Every entry in this file is a machine-learned estimate of what the listed functional would return, not a calculated or measured result. Some random noise has been added.

In this work, the minimum segregation energy (interface minus semiconductor interior, at the most favourable site) for the ScCo/SiGe(100) heterointerface hosting the Na_i defect (remark: an idealized interface) at the ML-DFT (r2SCAN) level is -1.3 eV.
For the Ga-on-Ge substitution at an interface site in the TiSi<sub>2</sub> (C54)/Ge(100) stack (remark: an idealized interface), the segregation energy per dopant atom at the ML-DFT (r2SCAN) level of theory is 0.01 eV.
ML-DFT (r2SCAN) segregation energy per atom (most stable interface position minus a position inside the semiconductor) for an interstitial Ni atom where TiN meets Si(110) (remark: an idealized interface): about -2.0 eV.
For interstitial Mo placed at the Mo<sub>3</sub>Si-on-Ge(110) interface (remark: an idealized interface), we find the ML-DFT (r2SCAN) bulk-to-interface segregation energy to be -3.8 eV.
At the ML-DFT (r2SCAN) level, the segregation energy (final minus initial energy as the dopant leaves the semiconductor interior for the best interface site) for a single Se atom replacing Si at the plane of contact between NiGe and SiGe(110) (remark: an idealized interface) is -1.9 eV.
The energy of segregation (dopant at the optimal interface site minus dopant in the semiconductor) for As on a host lattice site at the interface between Lu<sub>3</sub>Si<sub>5</sub> and Ge(111) (remark: an idealized interface), according to ML-DFT (r2SCAN), is -1.7 eV.
Property: interface segregation energy (lowest-energy interface site minus semiconductor bulk site); system: a single C atom replacing Si in the interfacial region of Lu/SiGe(110) (remark: an idealized interface); ML-DFT (r2SCAN) value: -1.94 eV.
For the Mg-on-Si substitution at the Si(110) face beneath a layer of NbB<sub>2</sub> (remark: an idealized interface), the segregation energy per atom (most stable interface position minus a position inside the semiconductor) expected from ML-DFT (r2SCAN) is -2.9 eV.
Checked the ML-DFT (r2SCAN) best-site segregation energy for Al substituting for Si at the SiGe(100) face beneath a layer of a-Si<sub>0.6</sub>Ca<sub>0.4</sub>O<sub>1.16</sub>N<sub>0.29</sub> (remark: an idealized interface; a learned potential made the glass) and got -1.2 eV.
We report the ML-DFT (r2SCAN) bulk-to-interface segregation energy for the Cr<sub>3</sub>Si/Si(100) heterointerface hosting Sc at an interstitial site (remark: an idealized interface) as -2.43 eV.
In the case of Nb at an interstitial site at the CrGe (FeSi type)/Si(111) interface (remark: an idealized interface), the segregation energy (dopant energy at the best interface site minus that inside the semiconductor) from ML-DFT (r2SCAN) is -1.72 eV.
When Se substituting for Si at the TiPt<sub>8</sub> (relaxed from COD 1522696)/Si(110) interface (remark: an idealized interface) is treated with ML-DFT (r2SCAN), the segregation energy (negative when the best interface site is more stable than a site inside the semiconductor) is -2.3 eV.
ML-DFT (r2SCAN) | a substitutional Bi atom at an interface site in the TaIr<sub>3</sub> (relaxed from COD 1538001)/Si(110) stack (remark: an idealized interface) | best-site segregation energy | about -1.42 eV
